* La7NbBi2O16 (space group Pnnm): ML-r²SCAN+rVV10 effective mass of a hole (m*_h) 4.0 mₑ
* GaZrO4 (space group P-1): ML-r²SCANh E_form -2.64 eV per atom
* Fe3Ni6Ru (space group Cmcm): ML-r²SCAN K_0 211 GPa
* amorphous As19Hf13Si11Te57: ML-r²SCAN with HSE06's shift (remark: a learned potential made the glass; this method failed a lab check) predicted Tauc band gap 1.00 eV
* YMgPd4Zn2 (space group R-3m): ML-r²SCAN free-carrier plasma frequency 5.74 eV
* MgAl2SnN4 (space group I-42m): ML-r²SCAN high-frequency dielectric constant ε_∞ 4.88
* Cs3Ag3Sb2 (space group R-3m): ML-HSE06 with spin-orbit coupling predicted band gap 1.72 eV
* LaZnAsO (space group P4/nmm), calcium substitutional on lanthanum: ML-r²SCAN with HSE06 band edges (remark: further charges may be stable) (0/1-) acceptor level above the valence band 0.01 eV
* AgZnGaSe3 (space group Cm), Gd on Zn's site: ML-DD-RSH-CAM (remark: further charges may be stable; 4f levels left out) (1+/0) donor level above the valence band 1.50 eV
* a-Si23.8B10.3Sc7O29.4N29.4: ML-r²SCAN (remark: a learned potential made the glass) static k value 7.9
* film of Gd3Si5 on GaAs(110): ML-r²SCAN with HSE06 band edges (remark: this method failed a lab check; 4f levels left out) electron barrier height 0.52 eV
* junction between In0.25Al0.375Ga0.375As and In0.5Ga0.5As0.6875P0.3125, (110) orientation, at the in-plane lattice constant of GaAs0.375Sb0.625: ML-HSE06 + spin-orbit coupling (remark: this method failed a lab check) barrier height for electrons going from In0.25Al0.375Ga0.375As to In0.5Ga0.5As0.6875P0.3125 -0.25 eV